crystal  symmetry  case  theory  remark  result
IrMgZnGa  P4mm  -  ML-r2SCAN  -  shear modulus 53 GPa
amorphous Bi32Si47Hf21  -  -  ML-r2SCAN  a learned potential made the glass  density 8.1 g/cm³
Hf3Ir on amorphous HfSiO4  -  -  ML-r2SCAN  a learned potential made the glass  unrelaxed work of separation 2.9 J/m²
BSi2  P6222  Si migration by the interstitial mechanism, path: the easiest  ML-r2SCAN on a learned potential's paths  -  migration barrier 0.4 eV
face-centered cubic Rh  -  Te in dilute solid solution  ML-r2SCAN  -  heat of solution from its element 0.4 eV
TaS₂/ML MoSe₂ contact  -  -  ML-r2SCAN+rVV10  -  unrelaxed work of separation 0.4 J/m²
Ag₂CdSiS₄  P3̄1m  -  ML-r2SCAN  -  estimated band gap 1.1 eV
Al₂O₃/TcNi interface  -  -  ML-r2SCAN  a learned potential made the glass  unrelaxed work of separation 1.7 J/m²
Mg(0001)/ML GaS contact  -  -  ML-r2SCAN+rVV10 with HSE06 band edges  this method failed a lab check  electron barrier 0.4 eV
Cr(BF₄)₂  C2/c  -  ML-HSE06  -  estimated band gap 4.5 eV
SrTi₀.₅Sn₀.₅O₃–NaNbO₃ heterointerface on a (001) KTaO₃ substrate  -  -  an ML model of a dielectric-dependent hybrid + SOC  this method failed a lab check  electron barrier from the first layer into the second -1.7 eV
Fe(110)/ML GeSe contact  -  -  ML-r2SCAN+rVV10 with HSE06 band edges  this method failed a lab check  electron barrier 1.0 eV